Surrogate-model predictions for possibly hypothetical materials (not calculations)

- Ca3SSe2 (Immm): ML-r2SCAN meta-GGA isochoric specific heat capacity (298 K) 0.456 J g⁻¹ K⁻¹
- B4BaO7 (Pmn21): ML-r2SCAN meta-GGA isochoric specific heat capacity (298 K) 0.536 J g⁻¹ K⁻¹
- AlCr3Mn2O8 (R-3m): ML-r2SCAN meta-GGA isochoric specific heat capacity (298 K) 0.595 J g⁻¹ K⁻¹
- Ca3F3P (Pm-3m): ML-r2SCAN meta-GGA isochoric specific heat capacity (298 K) 0.746 J g⁻¹ K⁻¹